Surrogate-model predictions

[ML-r2SCAN+rVV10] Yb(111) grown on Nb₂B₃(111): work of interfacial separation = 2.64 J/m2
[ML-r2SCAN+rVV10] NbSb₂(101̄) grown on SiO₂(100) [I4̄2d] (remark: this method failed a lab check: work of separation): work of interfacial separation = 1.38 J/m2
[ML-r2SCAN+rVV10] LaCd(100) grown on Fe(110): work of interfacial separation = 2.86 J/m2
[ML-r2SCAN+rVV10] I41/a BaMoO4(001) on P63/mmc CuAlO2(10-10): work of interfacial separation = 0.63 J/m2